Estimated by a model fitted to DFT

Pb-terminated tetragonal perovskite-type PbTiO₃ (100) with a TiN (001) overlayer by estimated r2SCAN+rVV10 (remark: this method failed a lab check: a work of adhesion's change between two substrates) → work of separation 0.66 J m-2
monoclinic NbTe₂ (201̄)/B2 VTc (110) interface by estimated r2SCAN+rVV10 → work of separation 1.96 J m-2